Values estimated by a neural network for possibly hypothetical materials:

tetragonal Ta2O (110) (space group P42/mnm) | ML-r²SCAN | surface energy: 1.96 J/m²
monoclinic Na2GaBO4 (012) (space group P21/c) | ML-r²SCAN+D4 | surface energy: 0.87 J/m²
Li4US4 (space group C2/m), (010) surface | ML-r²SCAN | surface energy: 0.47 J/m²
tetragonal Ta5PtZn2 (001) (space group P-4m2) | ML-r²SCAN | surface energy: 2.38 J/m²
tetragonal Mn4Ni15In (101) (space group P4/mmm) | ML-r²SCAN | surface energy: 2.31 J/m²
In6O (space group P63/m), (0001) surface | ML-r²SCAN | surface energy: 0.30 J/m²
trigonal ThCuPSe (11-20) (space group P3m1) | ML-r²SCAN | surface energy: 0.83 J/m²
Ta3ZrO6 (space group P21/m), (20-1) surface | ML-r²SCAN | surface energy: 1.18 J/m²
Cu2HgGaTe2Se2 (space group C2), (100) surface | ML-r²SCAN+rVV10 | surface energy: 0.49 J/m²
orthorhombic Hf2Bi3 (010) (space group Fdd2) | ML-r²SCAN | surface energy: 0.63 J/m²
V5GaN2 (space group Immm), (103) surface | ML-r²SCAN | surface energy: 2.08 J/m²
rhombohedral NaFeO2 (01-12) (space group R32) | ML-r²SCAN | surface energy: 0.74 J/m²